Calculated results with some random noise added

[approximate HSE06] alpha-quartz SiO2, H_i-O_i (remark: H_i–O_i(-3) may not be converged; at or just beyond a band edge in HSE06): transition level above valence band (-1/-3) = 7.87 eV
[approximate HSE06] monoclinic HfO2 in P21/c, W on Hf's site next to a vacancy of O: transition level above valence band (+1/0) = 3.94 eV
[approximate HSE06] bixbyite Y2O3, Zr_Y-H_i: transition level above valence band (+2/0) = 3.66 eV
[approximate HSE06] 4H-SiC in P63mc, Ga on Si's site next to interstitial O: transition level above valence band (+1/0) = 0.46 eV
[approximate HSE06] 2H-MoS2 in P63/mmc, F on S's site next to W on Mo's site: transition level above valence band (0/-1) = 1.31 eV
[approximate HSE06] wurtzite ZnO in P63mc, Al on Zn's site next to a vacancy of Zn: transition level above valence band (+1/0) = 0.79 eV
[approximate HSE06] HfSiO4 in I41/amd, N on O's site: transition level above valence band (+1/0) = 1.64 eV
[approximate HSE06] β-Si3N4 in P63/m, hexagonal, C_Si-O_i (remark: C_Si–O_i(-4) can rearrange into a lower defect; some electrons of C_Si–O_i(-4) may be the host's own; C_Si–O_i(-4) may not be converged; some electrons of C_Si–O_i(-6) may be the host's own; C_Si–O_i(-6) may not be converged; C_Si–O_i can rearrange into a lower defect): transition level above valence band (-4/-6) = 5.75 eV
[approximate HSE06] InGaZnO4 in P2/m, Sn on In's site next to a vacancy of In, an ordered alloy (remark: the host may rearrange around Sn_In–v_In(+1)): transition level above valence band (+1/-1) = 1.06 eV
[approximate HSE06] CuAu-type In0.5Ga0.5As, Si_Ga-H_i, chemically ordered alloy (remark: Si_Ga–H_i(+2) can rearrange into a lower defect): transition level above valence band (+2/0) = 0.42 eV
[approximate HSE06] ZrSiO4 in I41/amd, P on Si's site next to a vacancy of Zr (remark: the host may rearrange around P_Si–v_Zr(+1); P_Si–v_Zr can rearrange into a lower defect): transition level above valence band (+1/-1) = 1.03 eV
[approximate HSE06] β-Ga2O3 in C2/m, monoclinic, Fe_Ga-Li_Ga: transition level above valence band (+2/+1) = 0.39 eV